# Values estimated by a neural network for real and hypothetical materials

| Crystal | Space group | Case | Theory | Remark | Result |
|---|---|---|---|---|---|
| amorphous HfAlZrOxNy (Hf:Al:Zr = 61:35:4, O:N = 42:58) | - | - | ML-r2SCAN+rVV10 | a learned potential made the glass | formation energy -2.38 eV/atom |
| amorphous Nd2O3 on In2AsP | - | - | ML-r2SCAN with hybrid band edges | a learned potential made the glass; this method failed a lab check; 4f levels left out | electron tunneling barrier 2.58 eV |
| Fr3CuO4 | I4/mmm | - | ML-DFT-r2SCAN | - | CBM effective mass 2.35 mₑ |
| Ca2CeCu4Ni3Hg3 | Fmmm | - | ML-DFT-PBEsol | - | estimated bandgap 0.00 eV |
| TiO2-terminated BaTiO3(001)/Cr(110) interface | - | - | ML-r2SCAN+rVV10 with HSE06 band edges | - | electron injection barrier -0.16 eV |
| ZnIn2TeSe3 | P1 | point defect Ce_{Zn} | ML-DFT-HSE06 | further charges may be stable | ε(+/0) − Ev 1.69 eV |
| KNa2Nb3O9(301) slab | C2 | - | ML-DFT-r2SCAN | - | surface formation energy 0.91 J m-2 |
| amorphous Ge38As30Se32 | - | - | ML-r2SCAN with HSE06's shift | a learned potential made the glass; this method failed a lab check | estimated Tauc optical gap 0.75 eV |
| calcium (Ca) | P6_3/mmc | dilute limit of W doping | ML-DFT-r2SCAN | - | solution enthalpy referenced to the pure solute element 2.32 eV |
| MgNiHg4F12 | Pmm2 | - | ML-DFT-r2SCAN | - | rigidity modulus 23.6 GPa |
| Zn2Sc2(B2O5)(BO3)2 | C2/c | neutral point defect v_{Zn}, Zn-rich | ML-DFT-r2SCAN | - | formation energy 6.70 eV |
| samarium niobate (SmNbO4) | Pna2_1 | - | ML-DFT-r2SCAN | 4f levels left out | estimated bandgap 4.02 eV |
| copper orthoborate (Cu3(BO3)2) | R-3c | (01-12) surface plane | ML-r2SCAN+rVV10 | - | E_vac − E_VBM 6.21 eV |
| Ag/AlN(10-10) Schottky junction | - | - | ML-r2SCAN with HSE06 band edges | this method failed a lab check | electron injection barrier 3.10 eV |
| Ca7AgZn8O16 | Pmn2_1 | - | ML-r2SCANh | - | E_f -2.20 eV/atom |
| K3(PF6)Cl2 | C2/m | - | ML-DFT-r2SCAN | - | hole eff. mass 7.6 mₑ |
| RbAu2Br3 | Cmcm | - | ML-DFT-HSE06 | - | ε∞ 3.77 |
| Sr3SiO | Imma | point defect v_{O} | ML-DD-RSH-CAM | further charges may be stable | ε(+/0) − Ev 0.27 eV |
| Ba2SnWO6(11-20) slab | R3 | - | ML-DFT-r2SCAN | - | surface formation energy 0.39 J m-2 |
| K5GeAs3 | Pnma | Sn on K's site, in the growth that favours it most | ML-r2SCAN+rVV10 with HSE06 band edges | further charges may be stable | midgap formation energy 0.98 eV |
| Au(001) on AlN(10−10) (wurtzite structure) | - | - | ML-r2SCAN+rVV10 with HSE06 band edges | - | electron injection barrier 3.43 eV |
| AuGe | I41/amd | - | ML-DFT-r2SCAN | - | bare plasma frequency ωpl 6.26 eV |
| BaSnAsO4 | I4mm | - | ML-DFT-r2SCAN | - | E_f -1.84 eV/atom |
| GaAs/In0.6875Ga0.3125As0.3125P0.6875 on InP(001) | - | - | ML-HSE06 with spin–orbit coupling | this method failed a lab check | conduction band lineup (In0.6875Ga0.3125As0.3125P0.6875 measured from GaAs) 0.01 eV |
| Sr2RhN2 | I4/mmm | (110) surface | ML-DFT-r2SCAN | - | surface formation energy 0.57 J m-2 |
| KxAg1−xTaO3 (x = 0.5)–KNbO3 heterointerface on a (001) PbTiO3 substrate | - | - | an ML model of a dielectric-dependent hybrid with spin–orbit coupling | this method failed a lab check | valence band lineup (K0.5Ag0.5TaO3 measured from KNbO3) 0.19 eV |
| ZrO2 | P4/nmm | (001) surface, from the bulk band edges | ML-DFT-r2SCAN | - | E_vac − E_VBM 8.17 eV |
| CsScNi3Te6O18 | Pc | - | ML-PBEsol+U | - | static dielectric constant ε0 13.7 |
| Ba2Hg3Br4Cl3 | Cc | - | ML-DFT-r2SCAN | - | ion-clamped dielectric constant (r²SCAN) 3.96 |
| SrZn(AsO4)(OH) | P212121 | - | ML-DFT-r2SCAN | - | rigidity modulus 41.5 GPa |
| amorphous Ge49Sb9S42 | - | - | ML-r2SCAN+rVV10 | a learned potential made the glass | Young's modulus E 40.0 GPa |
| ML MoSe2/Cu(110) interface | - | - | ML-r2SCAN+rVV10 with HSE06 band edges | this method failed a lab check | electron injection barrier 0.59 eV |